Estimates, from a fitted model

# ML-estimated band gap [eV]; ML-estimated hardness [GPa]; ML-estimated thermal conductivity [W m⁻¹ K⁻¹]
Bi1.92B0.08O3, 3.0 3.2 1.01
K₀.₅Rb₁.₅La₂Sb₂S₉, 2.2 1.6 0.80
As₂Pb₂Se₅ (#4), 1.0 0.79 0.61
YSr₃Si₂ClO₈, 6.2 5.0 1.96
HfZr₀.₈Si₀.₂O₄ (#141), 5.8 13 3.95
PtAs2S6, 1.3 1.5 8.9
Na₃PS₃Se₀.₉₅Li₀.₀₅, 3.2 1.2 0.85
FeBrO3, 2.4 3.9 3.14
La1.84Sc0.16MgRhO6, 0.8 10 3.01
BaSrSi0.9Ti0.1S4, 3.1 2.5 0.87
Co₄Tb₂Te₆O₁₉, 3.1 4.3 1.42
YCsTe₂, 2.5 1.3 1.36
Co₄ZnEr₂O₁₀, 1.7 14 4.43
Sr₈.₀₀₇Ga₀.₀₅Ge₂.₀₄₃Bi₇.₈₉₉Se₂₄, 0.73 1.2 0.467
SrAl₁.₉In₀.₁S₄ (#82), 4.6 2.6 1.70
SiAg₂HgS₄, 2.2 1.7 0.401